Values estimated by a neural network for real and hypothetical materials (not calculations).

At the ML-DFT-r2SCAN level, K₂Na₂P₄O₁₂·2H₂O (No. 2) (remark: without LO-TO splitting) shows a highest zone-center phonon of 3391 cm-1.

At the ML-r2SCAN+D3 level, amorphous Ga–As–Te (24 at.% Ga, 5 at.% As and 71 at.% Te) (remark: a learned potential made the glass) shows a formation energy of -0.11 eV/atom.

According to ML-r2SCAN+rVV10, amorphous Si-Al-O-N (cation ratio Si:Al = 79:21, N/(N+O) = 0.37) (remark: a learned potential made the glass) has a formation energy of -2.21 eV/atom.

According to ML-r2SCAN+rVV10, NbTiSe₄ (No. 10) has a bulk modulus of 39.4 GPa.

According to ML-DFT-r2SCAN, a Cr₃Ge/GaSb(110) stack has an interface energy of 1.67 J/m².

At the ML-DFT-r2SCAN level, SnCa₂F₈ (No. 62) shows an electron effective mass of 0.81 m_e.

At the ML-r2SCAN+rVV10 with HSE06 band edges level, the Ir(111)/bixbyite-structured In₂O₃(110) interface shows an electron barrier of 0.13 eV.

According to ML-DFT-r2SCAN, InAu₂Ca (No. 225) has an estimated band gap of 0.00 eV.

At the ML-r2SCAN+rVV10 level, amorphous Si51La35Zn14 oxide (remark: a learned potential made the glass) shows a density of 4.38 g/cm³.

According to ML-r2SCAN+rVV10, rhombohedral MoS₂(0001) on rhombohedral Sb₂TeSe₂(0001) (remark: this method failed a lab check) has a work of separation of 0.28 J/m².

According to ML-r2SCAN+rVV10, cubic Mg₂Ge(111) on cubic SnTe(100) (remark: this method failed a lab check) has a work of separation of 0.71 J/m².

According to ML-r2SCAN+rVV10, Ir₇GaV₂O₂₂ (No. 166) (remark: without LO-TO splitting) has a highest zone-center phonon of 807 cm-1.

According to ML-r2SCAN+rVV10, Na₂CsBP₂ (No. 15) has an electron effective mass of 0.83 m_e.

At the ML-PBEsol + spin-orbit coupling level, ZrSiN (No. 59) shows a resistivity at 300 K of 23.6 μΩ cm.

According to ML-DFT-r2SCAN, Co₃FeY₄C₄ (No. 131) has a shear modulus of 67 GPa.

At the ML-DFT-r2SCAN level, Zr2Mn2Te17S17 (P63/mmc) shows a shear modulus of 9.2 GPa.

According to ML-r2SCAN+rVV10, R-3m CdCN2(01-12) on F-43m SiGe(110), fit 2 (remark: this method failed a lab check) has a work of separation of 1.31 J/m².

At the ML-DFT-r2SCAN level, YScO3 (P63/mmc) shows an electron effective mass of 0.96 m_e.

At the ML-RPBE level, the (10-10) surface of BaBe3O4 (P-6) shows an adsorption energy of CO by RPBE of -0.51 eV.

According to ML-RPBE, the (121) surface of Li2In3Si2As (Imm2) has an adsorption energy of C by RPBE of 3.38 eV.

According to ML-DFT-r2SCAN, AgRh₅La (No. 123) has a shear modulus of 52 GPa.

According to ML-r2SCAN+rVV10, GeF₄ (No. 217) has a hole mass of 11.0 m_e.

According to ML-r2SCAN+rVV10 with HSE06 band edges, the Pd(111)/InTaO₄(010) interface has an electron barrier of 2.38 eV.

According to ML-DFT-HSE06, Cs2ZnAg2Br2Cl12F8 (P1) has an electronic permittivity of 3.01.